Values estimated by a neural network for materials that may not exist (not simulated directly)

Calculations on a-Nb₀.₆Si₀.₄O₂.₃ on a MoS₂ monolayer substrate with ML-r2SCAN with hybrid band edges (remark: a learned potential made the glass; this method failed a lab check) yield a conduction-band offset ΔE_c (barrier for electrons) of 0.67 eV. Calculations on a-Sc₀.₆Pr₀.₄O₁.₅ on a 4H-SiC substrate with ML-r2SCAN with hybrid band edges (remark: a learned potential made the glass; this method failed a lab check; 4f levels left out) yield a conduction-band offset ΔE_c (barrier for electrons) of 0.31 eV. Calculations on a-In₀.₇P₀.₃O₁.₈ on a GaN substrate with ML-r2SCAN with hybrid band edges (remark: a learned potential made the glass; this method failed a lab check) yield a conduction-band offset ΔE_c (barrier for electrons) of -0.23 eV. Calculations on a-Hf₀.₈Y₀.₂O₁.₉ on a MoS₂ monolayer substrate with ML-r2SCAN with hybrid band edges (remark: a learned potential made the glass; this method failed a lab check) yield a conduction-band offset ΔE_c (barrier for electrons) of 2.63 eV.